ZnSbVO6 (0001) surface (P-31c), from the bulk band edges by ML-r²SCAN → electron affinity χ 6.0 eV
LaTa2Rh (Immm) by ML-r²SCAN → 700–1350 nm absorption cross section per volume of a sphere in water in the small-particle limit 3.9 μm²/μm³
Y6Sn3Ge2Bi4O25 (Pnma) by ML-r2SCAN and HSE06 → ionic part of the relative permittivity 17
Sr3TlP3 (Cmce), Tl-on-P antisite, Δμ at the growth limit of lowest defect ΔHf by ML-r2SCAN+rVV10 with HSE06 band edges (remark: further charges may be stable) → formation energy at the VBM for charge state +1 1.3 eV
Sc2CoInGa4 (Amm2) by ML-r²SCAN → shear wave velocity 2.9 km s⁻¹
CoTaS4 (Cm) by ML-r2SCAN+rVV10 → C66 26 GPa
Ta3B2Os4N2 (P63/mmc) by ML-r²SCAN → imaginary part of the interband dielectric function at 2 eV 21
Ba2SmSbO6 (C2/m), at 300 kelvin by ML-r2SCAN+U → lattice contribution to the thermal conductivity 1.8 W/(m K)
Sc3Au4Ga7 (C2/m) by ML-r²SCAN → ρ × λ (worst axis) 33 ×10⁻¹⁶ Ω m²
Sr3VRu2 (P4/mmm) by ML-r²SCAN → R(633 nm) 51 %
Mn3Sb(PO4)4 (Cm) by ML-r2SCAN+U → C44 41 GPa
LiCrVCl6 (P-31c) by ML-r2SCAN+U shifted to the HSE06 gap → absorption coefficient at 589 nm from direct transitions 1 per μm
Zr2DySb3Si4 (P-4m2) by ML-r²SCAN → universal elastic anisotropy index 0.4
tetragonal BiOF(001) on a cubic PbSe(110) substrate by ML-r2SCAN+rVV10 with HSE06 band edges → CBM of the film relative to the substrate 0.8 eV
amorphous Si87Ti13 oxide by ML-r2SCAN+rVV10 (remark: a learned potential made the glass) → mean bond length ⟨d⟩ 1.64 angstrom
Hf5Te5H5Br3F2 (P1) by ML-r2SCAN+rVV10 → volume per atom 20 Å3/atom
tetragonal Pb2ZrTiO6(110) [perovskite (100)]/chalcopyrite CuAlTe2(001) interface, lattice match 2 by ML-r2SCAN+rVV10 → minimum interfacial distance 3.0 angstrom
Sr10Mg2Cu3O15 (Immm), at 300 kelvin by ML-r²SCAN → upper cut-off frequency enclosing 90% of the integrated spectral thermal conductivity κ(ω) 220 1/cm
Ti12Sn3GeO32 (C2) by ML-r2SCAN shifted to the HSE06 gap with spin–orbit coupling → n (E ∥ c, λ = 589 nm) 2.4
MgNi4As2 (P21/m) by ML-r²SCAN → imaginary part of the interband dielectric function at 1 eV 35
NpPdSe (P213) by ML-r2SCAN+rVV10 → crystal binding energy relative to isolated atoms 5.1 eV atom⁻¹
Ba2YNpO6 (P21/c), (010) surface by ML-r²SCAN → half the trace of the surface stress tensor (tensile positive) -0.2 N/m
AgLiHfBr6 (P-31c) by ML-r2SCAN+rVV10 shifted to the HSE06 gap → photon energy at which the direct absorption coefficient reaches 10 μm⁻¹ 3.9 eV
TlBe3Sb2Br3 (Pbcm) by ML-r2SCAN+rVV10 shifted to the HSE06 gap → long-wavelength refractive-index anisotropy 0.12
Cs3Pa2Br9 (P63/mmc) by ML-r2SCAN+U+rVV10 shifted to the HSE06 gap → photon energy at which the direct absorption coefficient reaches 10 μm⁻¹ 1.5 eV
RhSi3As2 (P1) by ML-r²SCAN → k²_max (thickness-shear mode) 0 %
Ca7YZn2In6 (Pmc21) by ML-r²SCAN → mass density 4.5 g/cm3
Mg5Ga4 (C2/m) by ML-r²SCAN → R(550 nm) 69 %
Sr2Cu4AlSn3 (P-4m2) by ML-r²SCAN → solar absorptance of an opaque sample 37 %
LaY2Cu (Fmmm) by ML-r²SCAN → width of the hyperbolic region 0.00 eV
Nb3NiMn8 (P1) by ML-r²SCAN → universal elastic anisotropy index 0.07
melt-quenched amorphous tungsten-nickel-nitrogen (79 at.% W, 3 at.% Ni and 18 at.% N) by ML-r²SCAN (remark: a learned potential made the glass) → mean coordination number 11